Machine-learning estimates, not calculations

{"compound": "Pmmn Cu3Sn(001) on P42/mnm MnO2(101)", "method": "ML-predicted r2SCAN+rVV10", "remark": "this method failed a lab check: work of separation", "work of separation [J/m²]": 1.6}
{"compound": "tetragonal Hf₃Ge₂(110)/hexagonal MgB₂(101̄1)", "method": "ML-predicted r2SCAN+rVV10", "work of separation [J/m²]": 3.1}
{"compound": "hexagonal Ti(101̄1)/orthorhombic Pd₇Se₄(100)", "method": "ML-predicted r2SCAN+rVV10", "work of separation [J/m²]": 4.2}
{"compound": "Fm-3m BaS(100) on P-3m1 CaMg2N2(0001)", "method": "ML-predicted r2SCAN+rVV10", "work of separation [J/m²]": 0.6}